Learned estimates of DFT results for known or invented materials (not first-principles results)

Calculations on calcium molybdenum oxide (Ca3MoO5) in R-3 with ML-r²SCAN yield a static dielectric constant of 14.2.

Calculations on a substitutional lithium impurity at the mercury site in HgCu2GeS4 in I-42m with ML-HSE (remark: further charges may be stable) yield a transition level above valence band (0/-1) of 0.04 eV.

Calculations on cubic LaAlO3(110) contacted by PdSi(111) with ML-r2SCAN+rVV10 with HSE06 band edges (remark: this method failed a lab check) yield an electron barrier of 0.96 eV.

With ML-r²SCAN, we obtain for the Ta-Re-Tc compound Ta2ReTc in Fm-3m a bulk modulus of 288 GPa.

With ML-r²SCAN, we obtain for Be4SiO3N2 in Cmc21 a mean electron effective mass of 0.55 electron masses.

With ML-r²SCAN, we obtain for Ce3Na3Sb4 in I-43d (at 300 K) an isotopically pure lattice thermal conductivity of 1.86 W/(m K).

Calculations on an YGa2 contact on In2AsP(110) with ML-r²SCAN yield an interface energy of 0.09 J/m².

With an ML model of a learned potential, we obtain for a-Si0.76Y0.24O1.742N0.092 a density of 2.96 g/cm³.

Calculations on a bilayer of CaPS3 with ML-r2SCAN+rVV10 (remark: this method failed a lab check) yield a work of separation of 0.203 J/m².

Calculations on the a-Al0.8Si0.2N1.07/InP heterojunction with ML-r2SCAN with hybrid band edges (remark: a learned potential made the glass; this method failed a lab check) yield an electron barrier of 1.87 eV.

Calculations on amorphous Hf65Sr20Lu15 oxide with ML-r2SCAN+rVV10 (remark: a learned potential made the glass) yield a Young's modulus of 116 GPa.

Calculations on MoSi2(001) deposited on AlInP2(112) [zincblende (110)] with ML-r2SCAN+rVV10 (remark: this method failed a lab check) yield a work of separation of 1.56 J/m².

Calculations on Gd2Ge2O7 in Fd-3m with ML-r2SCAN, with HSE06's ε∞ yield a static dielectric constant of 17.8.

Calculations on crystalline W3Lu on amorphous HfO2 with ML-r²SCAN (remark: a learned potential made the glass; this method failed a lab check) yield an effective work function of 3.67 eV.

Calculations on francium lithium molybdenum oxide (FrLiMoO4) in F-43m with ML-r²SCAN yield a predicted band gap of 5.07 eV.

With ML-RPBE, we obtain for the PbGeTeSe(001) surface in Cm an adsorption energy of O by RPBE of 1.30 eV.